Surrogate-model predictions for possibly hypothetical materials

Co3Fe [Pnma], (210) surface; ML-r2SCAN; E_vac − EF 4.75 eV
Hf3MnIr2 [Cmmm], (201) surface; ML-r2SCAN; E_vac − EF 4.07 eV
MgAl₄CdSe₈ (magnesium aluminum cadmium selenide) [P2₁/c, No. 14]; ML-r2SCAN; G-modulus 17.5 GPa
Zn₄PdRh₂ intermetallic [Cmmm, No. 65]; ML-r2SCAN; estimated bandgap energy 0.00 eV